Formula, Theory, Remark, Formation energy [eV/atom]
"glassy ZrYON (28.4 at.% Zr, 11 at.% Y, 35.1 at.% O and 25.4 at.% N)", ML-r²SCAN+rVV10, a learned potential made the glass, -2.83
amorphous In10As3Te87, ML-r²SCAN+rVV10, a learned potential made the glass, 0.02
"melt-quenched amorphous Fe–Co–B (88 at.% Fe, 5 at.% Co and 7 at.% B)", ML-r2SCAN, a learned potential made the glass, 0.09
"glassy boron hafnium silicon oxide (Hf/(B+Hf+Si) = 0.33, Si/(B+Hf+Si) = 0.24)", ML-r²SCAN+rVV10, a learned potential made the glass, -3.03